Properties predicted by machine learning for materials that may not exist

Sc₁₀Sb₃Se₃ (P6̄2m) / ML-r2SCAN / unscreened plasma frequency 2.32 eV
Pd₅Zn₆ (Immm) / ML-r2SCAN / unscreened plasma frequency 5.93 eV
ordered CoSe₀.₃₇₅S₁.₆₂₅ (Pm) / ML-r2SCAN / unscreened plasma frequency 1.87 eV
BaAl₃Ni₂Sn (P3m1) / ML-r2SCAN / unscreened plasma frequency 4.04 eV
NaAg₂Ge (Fm3̄m) / ML-r2SCAN, from the Fermi surface / average plasma frequency ωp 6.16 eV
Ag₆SnTe₄ (Fmm2) / ML-r2SCAN+rVV10 / unscreened plasma frequency 0.74 eV
Ta₃V₂Ru₁₅ (Fdd2) / ML-r2SCAN / unscreened plasma frequency 3.81 eV
Pt₂ZrAu₆ (P6/mmm) / ML-r2SCAN / unscreened plasma frequency 4.99 eV
ZrCo₃Cu₁₇Ir (Cmme) / ML-r2SCAN / unscreened plasma frequency 3.24 eV
Mn₂Fe₃Ge (I4₁/amd) / ML-r2SCAN / unscreened plasma frequency 2.68 eV
LaMn₂ (Fd3̄m) / ML-r2SCAN, from the Fermi surface / average plasma frequency ωp 2.45 eV
Zr₄SiC₂Sb (P6̄m2) / ML-r2SCAN / unscreened plasma frequency 4.35 eV
Cr₂ZrIn (Pmma) / ML-r2SCAN / unscreened plasma frequency 2.36 eV
NaCrNi₆PbW₂O₁₄ (P1) / ML-r2SCAN / unscreened plasma frequency ωp from the r²SCAN functional 0.74 eV
In₄TaSi₃ (I4̄2m) / ML-r2SCAN / unscreened plasma frequency 3.20 eV
Sr₈PtGa₂ (Cmmm) / ML-r2SCAN+rVV10 / unscreened plasma frequency 1.86 eV